Machine-learning estimates, not calculations

According to ML-predicted r2SCAN+rVV10, I4/mmm HfH2(101) on I-4 Cu2ZnSnS4(100) (remark: this method failed a lab check: work of separation) has a separation work of 1.74 J m⁻².
At the ML-predicted r2SCAN+rVV10 level, hexagonal titanium diboride (10-11) grown on tetragonal CdZnTe2(001) [zincblende (100)] (remark: this method failed a lab check: work of separation) shows a separation work of 1.01 J m⁻².
At the ML-predicted r2SCAN+rVV10 level, hexagonal gallium(II) sulfide (0001) grown on rhombohedral bismuth selenide (0001) shows a separation work of 0.21 J m⁻².
At the ML-predicted r2SCAN+rVV10 level, bcc molybdenum(110) grown on tetragonal copper indium diselenide (110) (remark: this method failed a lab check: work of separation) shows a separation work of 2.44 J m⁻².